Values estimated by a neural network for possibly hypothetical materials (not simulated directly):

At the ML-HSE level, Ba2Y2O5 [Pnma, orthorhombic] shows an ion-clamped dielectric constant of 3.55.

At the ML-r2SCAN+U+rVV10 level, Tl6MnCl8 [Fm-3m, cubic] shows an average electron effective mass of 0.41 mₑ.

At the ML-r2SCAN+rVV10 with HSE06 band edges level, Ru(0001) on BeO(11−20) (wurtzite structure) shows an electron barrier height of 5.32 eV.

At the ML-r²SCAN level, the (10-12) face of AlPO4 [P3_221, trigonal] shows a valence band maximum below the vacuum level of 7.79 eV.

According to ML-r2SCAN with HSE06 band edges, ErS on SiGe(001) (remark: this method failed a lab check; 4f levels left out) has an electron barrier height of 0.78 eV.

According to ML-r²SCAN, the (1 1 0) face of Sc4RhMn3 [P4/mmm, tetragonal] has a vacuum work function of 3.74 eV.

According to ML-r2SCAN+rVV10 with HSE06 band edges, the AuAl2(111)/SnS2 monolayer contact (remark: this method failed a lab check) has an electron barrier height of 0.35 eV.

At the ML-HSE level, carbon on the phosphorus site (C_P) in Ca5Al2P6 [Pbam, orthorhombic] (remark: further charges may be stable) shows a (0/-) charge transition level above the VBM of 0.49 eV.

At the ML-r2SCAN+rVV10 level, a film of Cu3Au(111) [Pm-3m] on Zr(0001) [P6_3/mmc] (remark: this method failed a lab check) shows a work of separation W_sep of 3.68 J/m2.

At the ML-r2SCAN+rVV10 level, Cu3Au(111) on N-ended MoN(11−20) (δ-MoN structure) (remark: this method failed a lab check) shows a work of separation W_sep of 1.40 J/m2.

At the ML-r²SCAN level, the BAs(110)/Zr5Te4 interface shows an interfacial energy of 0.58 J/m2.

At the ML-r2SCAN+rVV10 level, BaAl2Cl8 [P2/c, monoclinic] shows an average electron effective mass of 0.49 mₑ.